{"compound": "Cs2TlSb2Cl9", "space_group": "P-3m1", "method": "ML-r2SCAN+rVV10", "hole mass [m_e]": 0.7}
{"compound": "KPdF5", "space_group": "Cmmm", "method": "ML-r2SCAN meta-GGA", "hole mass [m_e]": 3}